Learned estimates of DFT results for materials that may not exist (not first-principles results).

Task: estimate the ML-HSE06 + spin-orbit coupling result for the junction between In0.125Al0.1875Ga0.6875P and AlP, pseudomorphic on InP(001) (remark: this method failed a lab check).
Answer: hole barrier from the first layer into the second 0.4 eV

Task: estimate the ML-HSE06 + spin-orbit coupling result for Al0.125Ga0.875As/In0.3125Al0.6875P on GaAs(110) (remark: this method failed a lab check).
Answer: hole barrier from the first layer into the second 0.8 eV

Q: What does ML-HSE06 + spin-orbit coupling give for the junction between InP and In0.4375Ga0.5625As0.125P0.875, pseudomorphic on Hg0.25Cd0.75S0.4375Se0.5625(110) (remark: this method failed a lab check)?
A: The hole barrier from the first layer into the second is -0.2 eV.

Q: What does ML-HSE06 + spin-orbit coupling give for the junction between Ga0.5In0.5P and In0.3125Al0.6875As0.125P0.875, pseudomorphic on In0.25Ga0.75As(001) (remark: this method failed a lab check)?
A: The hole barrier from the first layer into the second is 0.2 eV.

Q: What does ML-HSE06 + spin-orbit coupling give for the junction between InAs and In0.4375Al0.5625As0.3125Sb0.6875, pseudomorphic on InP(001) (remark: this method failed a lab check)?
A: The hole barrier from the first layer into the second is -0.4 eV.

Task: estimate the ML-HSE06 + spin-orbit coupling result for the junction between Al0.5In0.5As and Zn0.5Cd0.5S0.1875Se0.375Te0.4375, pseudomorphic on GaSb(001) (remark: this method failed a lab check).
Answer: hole barrier from the first layer into the second 0.3 eV

Task: estimate the ML-HSE06 + spin-orbit coupling result for AlSb/InP on InP0.75Sb0.25(001) (remark: this method failed a lab check).
Answer: hole barrier from the first layer into the second 0.6 eV

Task: estimate the ML-HSE06 + spin-orbit coupling result for InAs0.25P0.75/GaAs0.5Sb0.5 on InAs(001) (remark: this method failed a lab check).
Answer: hole barrier from the first layer into the second -0.6 eV